Surrogate-model predictions

Within ML-r2SCAN+rVV10, a film of hexagonal SrPd5 (0001) on orthorhombic Mo2C (010) is found to have a work of separation of 4.1 J/m².

a film of orthorhombic Ba2ZnSb2 (010) on tetragonal AgYTe2 (001) was studied in ML-r2SCAN+rVV10, where its work of separation equals 0.66 J/m².

P21/m Nb2Se3(10-1) on I4/mmm Ba2ZrS4(001) was studied in ML-r2SCAN+rVV10 (remark: this method failed a lab check: work of separation), where its work of separation equals 0.43 J/m².

a film of orthorhombic Pd3B (001) on orthorhombic CdP2 (100) was studied in ML-r2SCAN+rVV10 (remark: this method failed a lab check: work of separation), where its work of separation equals 1.72 J/m².